Surrogate-model predictions

At the surrogate hybrid DFT (HSE06) level, F on Si's site next to F on Si's site in 4H-SiC (space group P63mc) (remark: shallow levels aren't counted) shows a (+/2+) CTL above the VBM of 1.35 eV.
At the surrogate hybrid DFT (HSE06) level, a pair made of an As substitutional on N and a Hf substitutional on Ga in hexagonal gallium nitride (remark: shallow levels aren't counted) shows a (+/2+) CTL above the VBM of 0.04 eV.